Surrogate-model predictions

{"compound": "NbIr₃(100) deposited on Pt(111)", "method": "estimated r2SCAN+rVV10", "separation work [J m-2]": 5.75}
{"compound": "Zr₂InN(10-10) deposited on Os(10-11)", "method": "estimated r2SCAN+rVV10", "separation work [J m-2]": 2.93}
{"compound": "Hf₅Si₃(0001) deposited on cubic C(111)", "method": "estimated r2SCAN+rVV10", "remark": "this method failed a lab check: work of separation", "separation work [J m-2]": 4.8}
{"compound": "hexagonal La(0001) deposited on Hf₂S(10-12)", "method": "estimated r2SCAN+rVV10", "separation work [J m-2]": 2.46}
{"compound": "AgInSe₂(110) deposited on LaLuO₃(100)", "method": "estimated r2SCAN+rVV10", "separation work [J m-2]": 1.07}
{"compound": "TiN(001) on top of tugarinovite-type MoO₂(−101)", "method": "estimated r2SCAN+rVV10", "remark": "this method has passed no lab check, and failed one on pairs that react", "ideal work of separation (W_sep) [J m-2]": 2.02}
{"compound": "CoSn₂(110) deposited on RuAl₂(001)", "method": "estimated r2SCAN+rVV10", "remark": "this method failed a lab check: work of separation", "separation work [J m-2]": 2.35}
{"compound": "Pm-3m ScPt3(111) on P6/mmm TaB2(0001)", "method": "estimated r2SCAN+rVV10", "separation work [J m-2]": 4.87}
{"compound": "HfSe₃(10-1) deposited on AlGa₃N₄(010) [wurtzite (11-20)]", "method": "estimated r2SCAN+rVV10", "separation work [J m-2]": 0.51}
{"compound": "NbB₂(10-11) deposited on tetragonal ZrO₂(100)", "method": "estimated r2SCAN+rVV10", "remark": "this method failed a lab check: work of separation", "separation work [J m-2]": 1.52}
{"compound": "Fe(100) deposited on GaAs(100)", "method": "estimated r2SCAN+rVV10", "remark": "this method failed a lab check: work of separation", "separation work [J m-2]": 2.6}
{"compound": "Pbcn Mo2C(010) on R-3c AlF3(01-12)", "method": "estimated r2SCAN+rVV10", "remark": "this method failed a lab check: work of separation", "separation work [J m-2]": 1.27}
{"compound": "NbPd₃(001) deposited on ZnGa₂Se₄(100)", "method": "estimated r2SCAN+rVV10", "remark": "this method failed a lab check: work of separation", "separation work [J m-2]": 2.09}
{"compound": "Zr₂Si(001) deposited on BiO₂(11-1)", "method": "estimated r2SCAN+rVV10", "remark": "this method failed a lab check: work of separation", "separation work [J m-2]": 6.27}
{"compound": "Cmcm LaRh(010) on Pm-3m Ti3AlC(100)", "method": "estimated r2SCAN+rVV10", "separation work [J m-2]": 2.81}
{"compound": "AuBr(001) deposited on InP(100)", "method": "estimated r2SCAN+rVV10", "separation work [J m-2]": 0.41}